Output of a DFT surrogate for known or invented materials (not calculations).

Calculations on the (11-20) surface of Sr3Zr2Al4Au3 [R3m] with ML-BEEF-vdW, on RPBE's structures yield an E_ads(H) from BEEF-vdW of -0.6 eV.
With ML-RPBE, we obtain for the orthorhombic ZrGeO3 (001) surface [Pnma, no. 62] a RPBE adsorption energy of H of 1.0 eV.
With ML-RPBE, we obtain for the orthorhombic TiW2CoFe4 (001) surface [Pmm2, no. 25] a RPBE adsorption energy of N of -1.5 eV.
With ML-RPBE, we obtain for the orthorhombic NbVMn (111) surface [Amm2, no. 38] a RPBE adsorption energy of O of -2.4 eV.
Calculations on the (10-11) surface of Zn2Al3Nb2N4 [R-3m] with ML-r²SCAN yield an O adsorption energy (r2SCAN) of -2.0 eV.
With ML-r²SCAN, we obtain for the orthorhombic TaNbCo (011) surface [Fmmm, no. 69] an energy of adsorption of CO (r²SCAN meta-GGA) of -3.0 eV.
With ML-r²SCAN, we obtain for the monoclinic Ta2CoGe2 (111) surface [P2/m, no. 10] an energy of adsorption of NH3 (r²SCAN meta-GGA) of -1.3 eV.
With ML-RPBE, we obtain for the monoclinic KTa(PO4)2 (100) surface [C2/m, no. 12] a RPBE adsorption energy of H of 0.6 eV.
With ML-r²SCAN, we obtain for the hexagonal KTi5O4 (10-10) surface [P63mc, no. 186] an energy of adsorption of CO (r²SCAN meta-GGA) of -2.8 eV.
Calculations on the (10-11) surface of SiIrWO6 [P3m1] with ML-RPBE yield a RPBE adsorption energy of Cl of -0.9 eV.
Calculations on the tetragonal CrRuGa (110) surface [I4mm, no. 107] with ML-r²SCAN yield a H adsorption energy (r2SCAN) of -0.5 eV.
Calculations on the cubic ZrW3 (331) surface [Fm-3m, no. 225] with an ML model of the study of adsorption in HSE06 (starting from r2SCAN's structures) yield a HSE06 adsorption energy of O of -2.4 eV.
Calculations on the (10-10) surface of Nd3WO6(BO3) [P63] with ML-RPBE yield a RPBE adsorption energy of H of 0.2 eV.
With an ML model of the study of adsorption in HSE06 (starting from r2SCAN's structures), we obtain for the (10-1) surface of NaRhBi2O6 [P21/c] a HSE06 adsorption energy of OH of 0.9 eV.
Calculations on the tetragonal LaRhAgGa2 (101) surface [P4/nmm, no. 129] with ML-RPBE yield a RPBE adsorption energy of H of -0.4 eV.
Calculations on the (211) surface of NaNb3S4 [Pm-3n] with ML-RPBE yield a RPBE adsorption energy of C of 2.5 eV.
With ML-BEEF-vdW, on RPBE's structures, we obtain for the orthorhombic Ni2InGe (001) surface [Pmmn, no. 59] a BEEF-vdW adsorption energy of CO of -1.0 eV.
Calculations on the (100) surface of Mo16Ni31Ir [Fmm2] with ML-RPBE yield a RPBE adsorption energy of N of -0.9 eV.
Calculations on the trigonal Sc3Mn4Sn4MoPt2 (0001) surface [P-3m1, no. 164] with ML-RPBE yield a RPBE adsorption energy of N of -0.5 eV.
Calculations on the tetragonal Ni2Ir3 (105) surface [I4/mmm, no. 139] with an ML model of the study of adsorption in HSE06 (starting from r2SCAN's structures) yield a HSE06 adsorption energy of OH of 0.1 eV.
Calculations on the orthorhombic Li4Mn4CN2S (001) surface [Pnc2, no. 30] with an ML model of the study of adsorption in HSE06+D4 (starting from r2SCAN's structures) yield a Cl* adsorption energy ΔE_ads (hybrid DFT, HSE06+D4) of -1.8 eV.
Calculations on the tetragonal RuNbO4 (112) surface [I41md, no. 109] with an ML model of the study of adsorption in HSE06+D4 (starting from r2SCAN's structures) yield a H* adsorption energy ΔE_ads (hybrid DFT, HSE06+D4) of -1.4 eV.
Calculations on the (110) surface of Hf2PbO6 [P42/mnm] with ML-RPBE yield a CO adsorption energy using the revised PBE functional of Hammer, Hansen and Nørskov of -0.7 eV.
With ML-r²SCAN, we obtain for the (100) surface of VFe2Be [Fm-3m] an O adsorption energy (r2SCAN) of -2.1 eV.
Calculations on the trigonal Hf4Zr8AsPt2N6 (11-20) surface [P3m1, no. 156] with an ML model of the study of adsorption in HSE06+D4 (starting from r2SCAN's structures) yield a H* adsorption energy ΔE_ads (hybrid DFT, HSE06+D4) of -1.3 eV.
Calculations on the monoclinic Rb4OsO4 (20-1) surface [C2/m, no. 12] with ML-RPBE yield an OH adsorption energy using the revised PBE functional of Hammer, Hansen and Nørskov of -0.6 eV.
Calculations on the (100) surface of V2S5 [C2/c] with ML-RPBE yield a RPBE adsorption energy of S of 0.8 eV.
With an ML model of the study of adsorption in HSE06 (starting from r2SCAN's structures), we obtain for the monoclinic NaSc2Te4 (010) surface [C2/m, no. 12] a HSE06 adsorption energy of OH of -0.1 eV.
Calculations on the monoclinic Y4CuSe2S (001) surface [P2/m, no. 10] with ML-RPBE yield a RPBE adsorption energy of C of 2.3 eV.
With an ML model of the study of adsorption in HSE06+D4 (starting from r2SCAN's structures), we obtain for the monoclinic BaThO3 (310) surface [C2/m, no. 12] a H* adsorption energy ΔE_ads (hybrid DFT, HSE06+D4) of 0.6 eV.
With ML-RPBE, we obtain for the monoclinic SrZrSi (010) surface [P21/m, no. 11] a RPBE adsorption energy of N of -1.3 eV.
With ML-RPBE, we obtain for the (01-15) surface of Sb2AgBi [R3m] a CO adsorption energy using the revised PBE functional of Hammer, Hansen and Nørskov of -0.1 eV.